A fitted model's guesses (not simulated directly).

Calculations on tetragonal La4Pd3O8 in I4/mmm, no. 139 with ML-r2SCAN yield an energy of formation of -2.57 eV per atom. With ML-r2SCAN, we obtain for tetragonal Pd2TaAl in P4/mmm, no. 123 an energy of formation of -0.59 eV per atom.